Machine-learning estimates, not calculations

[estimated HSE06 hybrid DFT] HZO [Pc, #7], v_Hf–Ta_Zr, ordered alloy: complex binding energy for Ta_Zr^{0} + v_Hf^{-4} → (Ta_Zr-v_Hf)^{-4} (positive = bound) = 0.28 eV
[estimated HSE06 hybrid DFT] gallium nitride, Na_i–Li_i: complex binding energy for Li_i^{+1} + Na_i^{+1} → (Li_i-Na_i)^{+2} (positive = bound) = -0.29 eV
[ML-estimated HSE06 hybrid DFT] 2H-tungsten diselenide, Si_W–P_Se (remark: shallow levels aren't counted): (0/-1) defect level above the top of the valence band = 0.23 eV
[ML-estimated HSE06 hybrid DFT] carbon [Fd-3m, #227], Co_i–Cl_i (remark: shallow levels aren't counted): (+1/0) defect level above the top of the valence band = 2.96 eV
[estimated HSE06 hybrid DFT] silicon, Au_Si–Ag_Si: complex binding energy for Ag_Si^{0} + Au_Si^{+1} → (Ag_Si-Au_Si)^{+1} (positive = bound) = 1.63 eV
[ML-predicted HSE06 hybrid DFT] bixbyite indium oxide, O_i–S_O: complex binding energy for Fermi level in the middle of the gap (positive = bound) = 1.98 eV
[surrogate HSE06 hybrid DFT] monoclinic HfO2 [P21/c], Be on Hf's site next to Nb on Hf's site (remark: shallow levels aren't counted): (-1/-2) defect level above the top of the valence band = 4.31 eV
[ML-predicted HSE06 hybrid DFT] 4H-SiC [P63mc], Nb on Si's site next to interstitial Mn: complex binding energy for neutral defects (positive = bound) = 1.37 eV
[ML-HSE06 hybrid DFT] aluminum nitride, Co_i–Sc_Al: complex binding energy for Sc_Al^{0} + Co_i^{-1} → (Sc_Al-Co_i)^{-1} (positive = bound) = 0.67 eV
[ML-HSE06 hybrid DFT] sphalerite (zinc sulfide), N_S–Ca_Zn: complex binding energy for Ca_Zn^{0} + N_S^{0} → (Ca_Zn-N_S)^{0} (positive = bound) = 0.56 eV
[surrogate HSE06 hybrid DFT] rutile tin dioxide [P4₂/mnm, tetragonal], beryllium at an interstitial site next to rhenium substituting for tin: complex binding energy for neutral defects (positive = bound) = -0.1 eV
[ML-HSE06 hybrid DFT] zircon-type hafnium silicate, interstitial Ga diffusion, q = -1: migration barrier = 0.47 eV
[ML-estimated HSE06 hybrid DFT] α-alumina, v_Al–Nb_Al (remark: shallow levels aren't counted): (+1/0) defect level above the top of the valence band = 1.06 eV
[surrogate HSE06 hybrid DFT] cubic Y2O3 [Ia-3], Si on Y's site next to Ta on Y's site (remark: shallow levels aren't counted): (+4/+3) defect level above the top of the valence band = 0.02 eV
[ML-predicted HSE06 hybrid DFT] MgO [Fm-3m], interstitial Be next to interstitial Fe: complex binding energy for Be_i^{+2} + Fe_i^{+2} → (Be_i-Fe_i)^{+4} (positive = bound) = -1.24 eV
[ML-HSE06 hybrid DFT] ceria (CeO2), Mo_Ce–C_Ce (remark: shallow levels aren't counted): (+2/+1) defect level above the top of the valence band = 2.64 eV
[surrogate HSE06 hybrid DFT] wurtzite beryllium oxide [P63mc, #186], v_Be–Zr_Be: complex binding energy for Fermi level in the middle of the gap (positive = bound) = 3.13 eV
[ML-HSE06 hybrid DFT] aluminum arsenide, v_Al–Sc_Al: complex binding energy for Sc_Al^{0} + v_Al^{-1} → (Sc_Al-v_Al)^{-1} (positive = bound) = 0.24 eV
[ML-HSE06 hybrid DFT] monoclinic zirconia, O_i–Ni_i: complex binding energy for Ni_i^{+2} + O_i^{0} → (Ni_i-O_i)^{+2} (positive = bound) = 0.28 eV
[ML-r2SCAN meta-GGA] zinc selenide, diffusion of the Cu_Zn-v_Zn complex, q = -2: migration barrier = 1.3 eV
[estimated HSE06 hybrid DFT] beta-gallium oxide [C2/m, #12], Sb_Ga–Cd_Ga: complex binding energy for Cd_Ga^{-1} + Sb_Ga^{+2} → (Cd_Ga-Sb_Ga)^{+1} (positive = bound) = 0.9 eV
[surrogate HSE06 hybrid DFT] gallium antimonide, Mg_Ga–Ca_Ga: complex binding energy for neutral defects (positive = bound) = 0.01 eV
[estimated r2SCAN meta-GGA] tungsten, diffusion of the Mn_W-v_W complex: migration barrier = 1.94 eV
[ML-r2SCAN meta-GGA] YOF [R-3m], Zr migration by the interstitial mechanism, rhombohedral, charge +4: migration barrier = 2.32 eV
[estimated HSE06 hybrid DFT] gallium phosphide, Lu_Ga–C_P (remark: shallow levels aren't counted): (0/-1) defect level above the top of the valence band = 0.06 eV
[ML-predicted HSE06 hybrid DFT] quartz (silica) [P3221, #154], Si_O–C_Si (remark: shallow levels aren't counted): (+3/+2) defect level above the top of the valence band = 0.44 eV
[ML-HSE06 hybrid DFT] CuAu-type GaInAs2, Mn_i–Ti_Ga, ordered alloy: complex binding energy for neutral defects (positive = bound) = 0.2 eV
[ML-estimated HSE06 hybrid DFT] anatase titanium dioxide, diffusion of the Br_O-v_O complex, q = +3: migration barrier = 2.07 eV
[ML-HSE06 hybrid DFT] β-Si3N4 [P63/m], B on Si's site next to Fe on Si's site: complex binding energy for B_Si^{-1} + Fe_Si^{-1} → (B_Si-Fe_Si)^{-2} (positive = bound) = -0.35 eV
[surrogate HSE06 hybrid DFT] cubic boron arsenide [F-43m, #216], Te_As–Al_B: complex binding energy for Al_B^{0} + Te_As^{+1} → (Al_B-Te_As)^{+1} (positive = bound) = -0.03 eV
[ML-r2SCAN meta-GGA] fluorite-type calcium fluoride, interstitial vanadium diffusion, q = 0: migration barrier = 1.46 eV
[ML-estimated r2SCAN meta-GGA] gallium arsenide, interstitial I diffusion, q = +3: migration barrier = 1.61 eV